Machine-learning estimates, not calculations

We ran ML-estimated HSE on P on Si's site next to interstitial Cu in diamond cubic Si (Fd-3m) (remark: shallow levels aren't counted) and found that its transition level above valence band (+1/0) is 0.74 eV.

When Be on Hf's site next to Si on Hf's site in HfO2 (Pca21) is calculated with ML-HSE, the binding energy (positive if they attract) (Be_Hf(+1) + Si_Hf(+1) → Be_Hf–Si_Hf(+2)) is 0.98 eV.

When the titanium–tantalum complex (Ti_In–Ta_In) in bixbyite indium oxide (Ia-3) is calculated with ML-HSE, the binding energy (positive if they attract) (Ta_In(+2) + Ti_In(+1) → Ta_In–Ti_In(+3)) is -0.51 eV.

When the nitrogen–vacancy complex (N_i–V_Ga) in wurtzite gallium nitride (P6_3mc) is calculated with ML-estimated HSE (remark: shallow levels aren't counted), the transition level above valence band (0/-1) is 2.23 eV.

When Mg on Hf's site next to Si on Hf's site in HfSiO4 (I41/amd) is calculated with ML-estimated HSE (remark: shallow levels aren't counted), the transition level above valence band (+1/0) is 0.56 eV.

We ran ML-estimated HSE on the chlorine–zinc complex (Cl_i–Zn_Y) in cubic yttrium oxide and found that its binding energy (positive if they attract) (Fermi level at mid-gap) is 0.63 eV.

We ran estimated HSE on the copper–titanium complex (Cu_i–Ti_Zr) in baddeleyite (zirconia) (remark: shallow levels aren't counted) and found that its transition level above valence band (+3/+2) is 0.64 eV.

We ran estimated HSE on the silicon–bismuth complex (Si_C–Bi_C) in 4H-silicon carbide and found that its binding energy (positive if they attract) (Bi_C(+1) + Si_C(+1) → Bi_C–Si_C(+2)) is 0.16 eV.

When the lithium–gallium complex (Li_i–Ga_La) in hexagonal lanthanum oxide is calculated with ML-HSE, the binding energy (positive if they attract) (Fermi level at the conduction band's bottom) is 0.32 eV.

We ran surrogate HSE on vanadium in an interstitial position adjacent to nitrogen in an interstitial position in 2H-tungsten diselenide and found that its binding energy (positive if they attract) (N_i(0) + vanadium_i(+1) → N_i–vanadium_i(+1)) is 1.52 eV.

When the tellurium–chromium complex (Te_Ge–Cr_Ge) in diamond-cubic germanium is calculated with ML-predicted HSE, the binding energy (positive if they attract) (between neutral defects) is 0.43 eV.

When the indium–chlorine complex (In_Mo–Cl_S) in molybdenite (molybdenum disulfide) (P6_3/mmc) is calculated with estimated HSE (remark: shallow levels aren't counted), the transition level above valence band (0/-1) is 0.01 eV.

We ran surrogate HSE on the selenium–phosphorus complex (Se_Si–P_Ge) in zincblende GeSi (an ordered alloy) (remark: shallow levels aren't counted) and found that its transition level above valence band (0/-1) is 1.06 eV.

We ran ML-predicted HSE on the nitrogen–calcium complex (N_O–Ca_Al) in theta-alumina (remark: shallow levels aren't counted) and found that its transition level above valence band (+2/0) is 1.51 eV.

We ran surrogate HSE on the strontium–gallium complex (Sr_Zn–Ga_Zn) in B4 zinc oxide and found that its binding energy (positive if they attract) (Fermi level at the conduction band's bottom) is 0.05 eV.

We ran surrogate HSE on the selenium–manganese complex (Se_As–Mn_Ga) in zincblende gallium arsenide (F-43m) and found that its binding energy (positive if they attract) (Mn_Ga(0) + Se_As(+1) → Mn_Ga–Se_As(+1)) is 0.32 eV.